Predictions of a model fitted to DFT for real and hypothetical materials (not first-principles results).

With ML-r2SCAN+rVV10, we obtain for amorphous P75B25 oxynitride with 60% N (remark: a learned potential made the glass) a modulus of elasticity of 135 GPa.
With ML-r2SCAN+rVV10, we obtain for melt-quenched amorphous gallium-hafnium-selenium (16 at.% Ga, 6 at.% Hf and 78 at.% Se) (remark: a learned potential made the glass) a modulus of elasticity of 20.5 GPa.
Calculations on amorphous Al70La19Hf11 oxide with ML-r2SCAN+rVV10 (remark: a learned potential made the glass) yield a modulus of elasticity of 124 GPa.
Calculations on amorphous Sn44Bi37Zn19 oxide with ML-r2SCAN+rVV10 (remark: a learned potential made the glass) yield a modulus of elasticity of 80 GPa.
With ML-r²SCAN, we obtain for amorphous iron-cobalt-boron-carbon (61 at.% Fe, 16 at.% Co, 16 at.% B and 7 at.% C) (remark: a learned potential made the glass; the modulus is about 15% above a fully relaxed glass's) a modulus of elasticity of 178 GPa.
With ML-r2SCAN+rVV10, we obtain for melt-quenched amorphous silicon-oxygen (93 at.% Si and 7 at.% O, ρ = 2.261 g/cm³) (remark: a learned potential made the glass) a modulus of elasticity of 111 GPa.
With ML-r2SCAN+rVV10, we obtain for melt-quenched amorphous Pb-In-Bi-W-O (cation ratio Pb:In:Bi:W = 49:27:18:6) (remark: a learned potential made the glass) a modulus of elasticity of 38.6 GPa.
With ML-r2SCAN+rVV10, we obtain for amorphous Al25Ge8Sn9Te58 (remark: a learned potential made the glass) a modulus of elasticity of 27.5 GPa.
Calculations on amorphous Ta50Te50 with ML-r2SCAN+rVV10 (remark: a learned potential made the glass) yield a modulus of elasticity of 45.3 GPa.
Calculations on melt-quenched amorphous Al34.6Si5.7Hf3.5O28.1N28.1 with ML-r2SCAN+rVV10 (remark: a learned potential made the glass) yield a modulus of elasticity of 192 GPa.
Calculations on melt-quenched amorphous Zr14.9La13.6Mg10.5Hf4.8O28.1N28.1 with ML-r2SCAN+rVV10 (remark: a learned potential made the glass) yield a modulus of elasticity of 107 GPa.
Calculations on melt-quenched amorphous arsenic-tellurium (28 at.% As and 72 at.% Te) with ML-r2SCAN+rVV10 (remark: a learned potential made the glass) yield a modulus of elasticity of 18.9 GPa.
With ML-r2SCAN+rVV10, we obtain for amorphous Hf80Mo10Zr10 oxide (remark: a learned potential made the glass) a modulus of elasticity of 137 GPa.
Calculations on melt-quenched amorphous (Hf0.8Si0.17Zr0.03)O2 with ML-r2SCAN+rVV10 (remark: a learned potential made the glass) yield a modulus of elasticity of 134 GPa.
Calculations on melt-quenched amorphous lanthanum-yttrium-nitrogen-selenium (17 at.% La, 17 at.% Y, 54 at.% N and 12 at.% Se) with ML-r2SCAN+rVV10 (remark: a learned potential made the glass) yield a modulus of elasticity of 74 GPa.
Calculations on amorphous Si7Se75Te18 with ML-r2SCAN+rVV10 (remark: a learned potential made the glass) yield a modulus of elasticity of 13.5 GPa.